formula & space group & system & functional & remark & result \\
\hline
KZnP (potassium zinc phosphide) & P63/mmc, no. 194 & Zn-site Cu & an ML model of the study of a defect (r2SCAN, against HSE06's band edges) & further charges may be stable & energy of formation of the defect with the Fermi energy at the gap centre, in the growth limit that favours it 0.1 eV \\
Bi25GaO39 & P1 & N on O's site, in the growth that favours it most & ML-r2SCAN with HSE06 band edges & further charges may be stable & defect formation energy E^f for a mid-gap Fermi level 2.6 eV \\
MgCd3Se4 (magnesium cadmium selenide) & P-43m, no. 215 & N interstitial, under the most favorable growth conditions for the defect & ML-r2SCAN+rVV10 with HSE06 band edges & further charges may be stable & defect formation energy E^f for a mid-gap Fermi level 4.3 eV \\
BaAuSF & Cmme, no. 67 & Ba-site Eu, under the most favorable growth conditions for the defect & ML-r2SCAN with HSE06 band edges & further charges may be stable & defect formation energy E^f for a mid-gap Fermi level 0.2 eV \\